Estimates, from a fitted model

Columns: ML-estimated energy gap [electron volts]; ML-estimated highest Γ-point phonon frequency [cm-1]; ML-estimated mean atomic volume [Å³]
EuO₆SbSr₂ = 3.19 723 14.25
Cd₀.₉₅Mg₀.₀₅SnAs₂ = 0.33 265 27.8
KTaS₃ = 1.12 427 23.9
Eu₀.₂Sr₀.₈P₂Ir₂ (#154) = 0.50 472 18.80
Ce₃N₄ = 1.47 641 15.66
CaReH₉ = 3.81 2088 9.06
Fe₀.₉₅Mn₀.₀₅Si₂ = 0.66 510 12.47
In₂CuSiSe₆ = 1.61 454 25.2
Ba₃SSe₂ = 3.41 177 34.6
LaV2SbO8 = 2.23 910 13.24
lead chlorobromide = 3.99 204 27.5
NaNbW2O7 = 1.20 865 11.58
Ba₁.₁₆Sr₀.₈₄ZnWO₆ (#87) = 3.59 847 13.12
KSn0.4Ti1.6BiO6 = 3.33 839 13.10
Si₀.₉Eu₀.₁O₂ = 3.98 1208 13.16
MgSc₁.₉₄Zr₀.₀₆S₄ = 2.93 377 21.5